Zn0.4375Cd0.5625Se/In0.375Al0.625As0.625P0.375 interface (substrate: InP(001)) by ML-HSE06 with spin–orbit coupling (remark: this method failed a lab check) -> CBO (second layer − the first layer) 0.65 eV
AlAs0.625Sb0.375/In0.375Al0.625As on InAs(001) by ML-HSE06 with spin–orbit coupling (remark: this method failed a lab check) -> CBO (second layer − the first layer) -0.19 eV
In0.4375Al0.0625Ga0.5As/InP interface (substrate: GaAs(001)) by ML-HSE06 with spin–orbit coupling (remark: this method failed a lab check) -> CBO (second layer − the first layer) 0.11 eV
In0.5625Al0.1875Ga0.25Sb/Al0.375Ga0.625As0.375Sb0.625 on InP(001) by ML-HSE06 with spin–orbit coupling (remark: this method failed a lab check) -> CBO (second layer − the first layer) 0.24 eV
In0.125Ga0.875As/MgS on AlAs0.9375P0.0625(001) by ML-HSE06 with spin–orbit coupling (remark: this method failed a lab check) -> CBO (second layer − the first layer) 0.72 eV
ZnO/In0.375Ga0.625N interface (substrate: GaN(0001)) by ML-HSE06 with spin–orbit coupling (remark: this method failed a lab check) -> CBO (second layer − the first layer) -0.60 eV
Si0.9375P0.0625/Si0.75Ge0.15625Sn0.09375 on Si(001) by ML-HSE06 with spin–orbit coupling (remark: this method failed a lab check) -> CBO (second layer − the first layer) 0.02 eV
InAs/Cd0.5625Mg0.4375S interface (substrate: GaAs(110)) by ML-HSE06 with spin–orbit coupling (remark: this method failed a lab check) -> CBO (second layer − the first layer) 0.52 eV
ZnS0.1875Se0.8125/Hg0.3125Mg0.6875S0.5Se0.5 interface (substrate: InP(001)) by ML-HSE06 with spin–orbit coupling (remark: this method failed a lab check) -> CBO (second layer − the first layer) -0.41 eV
Al0.125Ga0.875As/In0.125Al0.1875Ga0.6875As interface (substrate: GaAs(001)) by ML-HSE06 with spin–orbit coupling (remark: this method failed a lab check) -> CBO (second layer − the first layer) -0.05 eV
In0.375Ga0.625As0.875Sb0.125/GaAs0.5625Sb0.4375 interface (substrate: GaAs(001)) by ML-HSE06 with spin–orbit coupling (remark: this method failed a lab check) -> CBO (second layer − the first layer) 0.47 eV
MgS/GaAs0.75Sb0.25 interface (substrate: GaAs(001)) by ML-HSE06 with spin–orbit coupling (remark: this method failed a lab check) -> CBO (second layer − the first layer) -0.51 eV
In0.4375Al0.1875Ga0.375As0.25P0.75/In0.3125Al0.5625Ga0.125As on GaAs(001) by ML-HSE06 with spin–orbit coupling (remark: this method failed a lab check) -> CBO (second layer − the first layer) 0.02 eV
Hg0.0625Cd0.9375S0.25Se0.75/Zn0.125Mg0.875Se interface (substrate: ZnTe(001)) by ML-HSE06 with spin–orbit coupling (remark: this method failed a lab check) -> CBO (second layer − the first layer) 1.23 eV
In0.6875Al0.3125As0.6875P0.3125/Zn0.125Mg0.875S on AlP0.25Sb0.75(110) by ML-HSE06 with spin–orbit coupling (remark: this method failed a lab check) -> CBO (second layer − the first layer) 0.56 eV
In0.3125Ga0.6875As/In0.375Al0.5625Ga0.0625As on GaAs(001) by ML-HSE06 with spin–orbit coupling (remark: this method failed a lab check) -> CBO (second layer − the first layer) 0.50 eV
In0.4375Ga0.5625Sb/AlAs0.25Sb0.75 interface (substrate: GaAs(001)) by ML-HSE06 with spin–orbit coupling (remark: this method failed a lab check) -> CBO (second layer − the first layer) 0.08 eV
ZnSe/Ge0.875Sn0.125 interface (substrate: ZnSe(001)) by ML-HSE06 with spin–orbit coupling (remark: this method failed a lab check) -> CBO (second layer − the first layer) -0.22 eV
Al0.125Ga0.875P0.3125Sb0.6875/AlSb interface (substrate: GaAs(001)) by ML-HSE06 with spin–orbit coupling (remark: this method failed a lab check) -> CBO (second layer − the first layer) -0.30 eV
In0.375Ga0.625As/In0.4375Al0.0625Ga0.5As0.875Sb0.125 interface (substrate: In0.3125Ga0.6875P(001)) by ML-HSE06 with spin–orbit coupling (remark: this method failed a lab check) -> CBO (second layer − the first layer) 0.07 eV
InAs0.9375Sb0.0625/Al0.5Ga0.5Sb interface (substrate: InAs(001)) by ML-HSE06 with spin–orbit coupling (remark: this method failed a lab check) -> CBO (second layer − the first layer) 1.32 eV
GaAs/Cd0.25Mg0.75S interface (substrate: InP(001)) by ML-HSE06 with spin–orbit coupling (remark: this method failed a lab check) -> CBO (second layer − the first layer) 0.53 eV
In0.8125Ga0.1875As/In0.1875Al0.8125P0.25Sb0.75 interface (substrate: InAs(001)) by ML-HSE06 with spin–orbit coupling (remark: this method failed a lab check) -> CBO (second layer − the first layer) 1.20 eV
In0.1875Al0.8125As/In0.25Al0.0625Ga0.6875P interface (substrate: GaAs(110)) by ML-HSE06 with spin–orbit coupling (remark: this method failed a lab check) -> CBO (second layer − the first layer) 0.14 eV